This document contains no calculations or measurements, only machine-learned estimates of what each named method would give. Some random noise has been added.

The pair dissociation energy (energy needed to split the neutral pair into isolated neutral defects) for SiGe containing Zn at a site normally held by Ge and interstitial S as nearest neighbours, according to ML-estimated HSE06, is 1.2 eV.
The pair binding energy (energy of the isolated neutral defects minus that of the neutral pair) for an extra Ta atom between lattice sites and W substituting for Si in adjacent positions in the SiGe, ordered as zinc blende (the real alloy is random) lattice, according to ML-estimated HSE06, is 2.3 eV.
Applied to the 1NN complex of a single S atom replacing Si with a single Al interstitial in SiGe, ML-estimated HSE06 gives the pair dissociation energy (energy needed to split the neutral pair into isolated neutral defects) as 2.2 eV.
The table lists the ML-estimated HSE06 incremental interstitial binding energy for the defect in Si made by adding a single Nb interstitial to a vacancy decorated with three B on adjacent substitutional sites (remark: all defects neutral) as 4.08 eV.
The ML-estimated HSE06 prediction for the pair binding energy of germanium with one Ru atom in an interstitial position sitting right next to substitutional Pt (remark: all defects neutral) is 1.7 eV.
